{"compound": "glassy B15Fe73P12", "method": "ML-r²SCAN", "remark": "a learned potential made the glass; the modulus is about 15% above a fully relaxed glass's", "Young's modulus [GPa]": 164}
{"compound": "amorphous Nb42Al30La28 oxide", "method": "ML-r²SCAN+rVV10", "remark": "a learned potential made the glass", "Young's modulus [GPa]": 89}
{"compound": "Ag35Bi30Se35 glass", "method": "ML-r²SCAN+rVV10", "remark": "a learned potential made the glass", "Young's modulus [GPa]": 33.7}
{"compound": "Hf0.87Ga0.13O1.935 glass", "method": "ML-r²SCAN+rVV10", "remark": "a learned potential made the glass", "Young's modulus [GPa]": 147}
{"compound": "Al0.78B0.11Si0.11O1.555 glass", "method": "ML-r²SCAN+rVV10", "remark": "a learned potential made the glass", "Young's modulus [GPa]": 136}
{"compound": "amorphous In69Zn17Si14 oxide", "method": "ML-r²SCAN+rVV10", "remark": "a learned potential made the glass", "Young's modulus [GPa]": 100}
{"compound": "As36Ge33Se9Te22 glass", "method": "ML-r²SCAN+rVV10", "remark": "a learned potential made the glass", "Young's modulus [GPa]": 31.0}
{"compound": "glassy Co84Nb12Ti4", "method": "ML-r²SCAN", "remark": "a learned potential made the glass; the modulus is about 15% above a fully relaxed glass's", "Young's modulus [GPa]": 157}
{"compound": "amorphous Ca25Ga9Se39Te27", "method": "ML-r²SCAN+rVV10", "remark": "a learned potential made the glass", "Young's modulus [GPa]": 28.4}
{"compound": "Zn0.6Ca0.21W0.19O1.38 glass", "method": "ML-r²SCAN+rVV10", "remark": "a learned potential made the glass", "Young's modulus [GPa]": 71}
{"compound": "amorphous B80H10O5Si5 at 2.229 g/cm³", "method": "ML-r²SCAN+rVV10", "remark": "a learned potential made the glass", "Young's modulus [GPa]": 255}
{"compound": "amorphous In51Ge27Sn22 oxide", "method": "ML-r²SCAN+rVV10", "remark": "a learned potential made the glass", "Young's modulus [GPa]": 103}